# Machine-learning estimates for known or invented materials

formula & space group & functional & remark & result \\
\hline
InP(110) (F-43m) deposited on MnTe(0001) (P6_3/mmc) & - & ML-r²SCAN+rVV10 & this method failed a lab check & work per unit area to separate the interface into two free surfaces 0.71 J m-2 \\
Ca3MgZnGa4Fe & Fm-3m & ML-r2SCAN & - & electron-phonon resistivity at 300 K 53 μΩ·cm \\